Surrogate-model predictions

formula  method  remark  work of separation [J/m²]
V2GaC(0001)/Al4C3(0001) junction  ML-predicted r²SCAN+rVV10  this method failed a lab check: work of separation  2.4
Fd-3m MgCu2(111) on P-3m1 Ni2In3(01-11)  ML-predicted r²SCAN+rVV10  -  2.4
Cu(111) coating on Si2N2O(110)  ML-predicted r²SCAN+rVV10  this method failed its lab check  1.7
TiSi2(021) [Cmcm]/CoGa(110) junction  ML-predicted r²SCAN+rVV10  -  2.8
ZnTe(100)/BiInO3(110) junction  ML-predicted r²SCAN+rVV10  -  0.8
Pm-3m NdCd(100) on Pm-3m PrMg(100)  ML-predicted r²SCAN+rVV10  -  2.5
Ni3Ge(111)/cubic CdSe(100) junction  ML-predicted r²SCAN+rVV10  this method failed a lab check: work of separation  1.7
Co2MnAl(111)/TlInSe2(100) junction  ML-predicted r²SCAN+rVV10  this method failed a lab check: work of separation  1.8